Estimates for ideal, clean interfaces

ErMg(111) (Pm-3m) with an YCo5(11-21) (P6/mmm) overlayer by surrogate r²SCAN+rVV10 -> interfacial work of separation 3.3 J m-2
SrO(100) (Fm-3m) with a Ca2Al2O5(010) (Ima2) overlayer by surrogate r²SCAN+rVV10 -> interfacial work of separation 1.1 J m-2
Ca2Nb2O7(110) (Fd-3m) with an Ag(111) (Fm-3m) overlayer by surrogate r²SCAN+rVV10 (remark: this method failed a lab check: work of separation) -> interfacial work of separation 0.5 J m-2
LaSn3(111) (Pm-3m) with an Au(111) (Fm-3m) overlayer by surrogate r²SCAN+rVV10 -> interfacial work of separation 1.9 J m-2
NaErS2(10-14) (R-3m) with a Cs2S3(010) (Cmc21) overlayer by surrogate r²SCAN+rVV10 -> interfacial work of separation 0.4 J m-2
PdCu3(100) (Pm-3m) with a Ti6O(0001) (P-31c) overlayer by surrogate r²SCAN+rVV10 -> interfacial work of separation 4.7 J m-2
Ibam Ti6Ge5(010) on Fm-3m LiBr(100) by surrogate r²SCAN+rVV10 (remark: this method failed a lab check: work of separation) -> interfacial work of separation 0.5 J m-2
P21/m Nb2Se3(10-1) on Pm-3m CuAu3(110) by surrogate r²SCAN+rVV10 -> interfacial work of separation 1.1 J m-2
ZrSi(001) (Cmcm) with a MnPd(110) (P4/mmm) overlayer by surrogate r²SCAN+rVV10 -> interfacial work of separation 3 J m-2
CaF2(111) (Fm-3m) with a Co2Si(100) (Pnma) overlayer by surrogate r²SCAN+rVV10 (remark: this method failed a lab check: work of separation) -> interfacial work of separation 1.2 J m-2
Sc(0001) on Y-ended YB2(0001) (aluminium diboride structure) by surrogate r²SCAN+rVV10 (remark: this method has passed no lab check, and failed one on pairs that react) -> interfacial work of separation 2.3 J m-2
Nb(110) on a WSi2(101) (molybdenum disilicide type) substrate by surrogate r²SCAN+rVV10 (remark: this method has passed no lab check, and failed one on pairs that react) -> interfacial work of separation 4.2 J m-2
Ag2BaGeS4(100) (I-42m) with a NbAu2(11-20) (P6/mmm) overlayer by surrogate r²SCAN+rVV10 (remark: this method failed a lab check: work of separation) -> interfacial work of separation 1.7 J m-2
Cm AlGa3N4(010) [wurtzite (11-20)] on Fd-3m ZnAl2O4(111) by surrogate r²SCAN+rVV10 -> interfacial work of separation 2.3 J m-2
Pm-3m ZrIr3(100) on P63/mmc Cd(10-11) by surrogate r²SCAN+rVV10 -> interfacial work of separation 3.7 J m-2
CuGaTe2(110) (I-42d) with a SrAs(10-10) (P-62m) overlayer by surrogate r²SCAN+rVV10 -> interfacial work of separation 1 J m-2
Pm-3m Ti3AlN(111) on Pm-3m LaCd(110) by surrogate r²SCAN+rVV10 -> interfacial work of separation 2.5 J m-2
SrMg2As2(10-11) (P-3m1) with a PtGeSe(010) (Pca21) overlayer by surrogate r²SCAN+rVV10 -> interfacial work of separation 0.6 J m-2
YSb(100) (Fm-3m) with a Zr5Te4(110) (I4/m) overlayer by surrogate r²SCAN+rVV10 -> interfacial work of separation 0.7 J m-2
Mg(10-10) (P63/mmc) with a Cr5B3(112) (I4/mcm) overlayer by surrogate r²SCAN+rVV10 -> interfacial work of separation 2.9 J m-2
Ta2N(0001) (P-31m) with a Co(111) (Fm-3m) overlayer by surrogate r²SCAN+rVV10 -> interfacial work of separation 5.6 J m-2
Ta2C(10-10) (P-3m1) with a TiAl(110) (P4/mmm) overlayer by surrogate r²SCAN+rVV10 -> interfacial work of separation 5.1 J m-2
TiRu(110) (Pm-3m) with a V6C5(0001) (P3112) overlayer by surrogate r²SCAN+rVV10 -> interfacial work of separation 5.3 J m-2
CuAlS2(101) (I-42d) with a BaSnF6(11-20) (R-3) overlayer by surrogate r²SCAN+rVV10 -> interfacial work of separation 0.9 J m-2
Pm-3m Ti3AlC(100) on Ibam SiSe2(010) by surrogate r²SCAN+rVV10 (remark: this method failed a lab check: work of separation) -> interfacial work of separation 2.1 J m-2
Cu3Au(111) on a B-ended Mo2B(001) (CuAl2 type) substrate by surrogate r²SCAN+rVV10 (remark: this method has passed no lab check, and failed one on pairs that react) -> interfacial work of separation 3.2 J m-2
Pb(111) on a VSi-ended V3Si(001) (A15 type) substrate by surrogate r²SCAN+rVV10 (remark: this method has passed no lab check, and failed one on pairs that react) -> interfacial work of separation 2.1 J m-2
Fddd Sc2Se3(001) on Fd-3m MgSc2S4(110) by surrogate r²SCAN+rVV10 -> interfacial work of separation 0.8 J m-2
Zr(10-11) (P63/mmc) with a MoO2(101) (P42/mnm) overlayer by surrogate r²SCAN+rVV10 -> interfacial work of separation 4.3 J m-2
Sb2Te3(0001) (R-3m) with a NaMgAs(001) (P4/nmm) overlayer by surrogate r²SCAN+rVV10 -> interfacial work of separation 0.3 J m-2
LaP(100) (Fm-3m) with a Cu(110) (Fm-3m) overlayer by surrogate r²SCAN+rVV10 (remark: this method failed a lab check: work of separation) -> interfacial work of separation 1.9 J m-2
Mg2Ge(110) (Fm-3m) with a SnSe(100) (Pnma) overlayer by surrogate r²SCAN+rVV10 -> interfacial work of separation 0.9 J m-2